{"compound": "Al4Si7GeC11", "space_group": "Pnma", "system": "(001) surface", "method": "ML-DFT (r2SCAN)", "ionization potential [eV]": 4.6}
{"compound": "a-Ge–Sb–Se–S (36 at.% Ge, 18 at.% Sb, 17 at.% Se and 29 at.% S)", "method": "ML-r2SCAN with HSE06's shift", "remark": "a learned potential made the glass; this method failed a lab check", "predicted Tauc-plot optical bandgap [eV]": 0.8}
{"compound": "Y2Mo2O7", "space_group": "I4_1/a", "system": "(1 0 3) face, from the bulk band edges", "method": "ML-r2SCAN+U", "ionization potential [eV]": 4.6}
{"compound": "BaSr6Bi4Sb3O21", "space_group": "P2_1/m", "method": "ML-DFT (r2SCAN)", "predicted Eg [eV]": 0.0}
{"compound": "a-Si–Sb–S (11 at.% Si, 11 at.% Sb and 78 at.% S)", "method": "an ML model of a learned potential", "density ρ [g/cm³]": 2.4}
{"compound": "a-Si-La-Al-O-N (cation ratio Si:La:Al = 86:10:4, N/(N+O) = 0.09)", "method": "ML-DFT (r2SCAN)", "remark": "a learned potential made the glass", "energy of formation [eV per atom]": -2.8}
{"compound": "La3VO7", "space_group": "C222_1", "system": "V–La antisite pair, charge: 0", "method": "ML-DFT (r2SCAN)", "swap energy ΔE_swap for two nearby atoms [eV]": 3.0}
{"compound": "Cu3HgTeI3", "space_group": "R3m", "method": "ML-DFT (r2SCAN)", "hole mass [m0]": 0.8}
{"compound": "Y6CoPt2", "space_group": "P2_1/c", "system": "neutral Y monovacancy (V(Y)), under yttrium-rich conditions", "method": "ML-DFT (r2SCAN)", "E_f [eV]": 2.0}
{"compound": "Hf6GeN", "space_group": "R-3m", "system": "(05-54) face", "method": "ML-DFT (r2SCAN)", "work function Φ [eV]": 3.8}
{"compound": "film of crystalline Tc on amorphous Al2O3, interfacial oxygen 4.5 nm⁻²", "method": "ML-DFT (r2SCAN)", "remark": "a learned potential made the glass; this method failed a lab check", "effective work function (EWF) [eV]": 4.9}
{"compound": "Sr2Ca6Mg4As3P5", "space_group": "Cmc21", "method": "ML-r2SCAN+rVV10", "remark": "without LO-TO splitting", "highest optical phonon frequency at Γ [1/cm]": 352}
{"compound": "β-Al0.25Ga1.75O3/β-Ga2O3 on β-Al0.75In0.25GaO3(010)", "method": "an ML model of a dielectric-dependent hybrid + spin-orbit coupling", "remark": "this method failed a lab check", "Ev(first layer) - Ev(second layer) [eV]": 0.0}
{"compound": "TiCu2Al on Cd2SeTe(001)", "method": "ML-DFT (r2SCAN)", "interface energy per unit area [J m⁻²]": 0.6}
{"compound": "Ba3Sc2IrO9", "space_group": "P-3m1", "method": "ML-DFT (r2SCAN)", "electron effective mass m* [m0]": 1.9}
{"compound": "interface of GaSb0.375As0.625 with In0.8125Ga0.1875As0.1875P0.8125 on In0.625Al0.375As(001)", "method": "ML-HSE06 + spin-orbit coupling", "remark": "this method failed a lab check", "Ev(first layer) - Ev(second layer) [eV]": 0.6}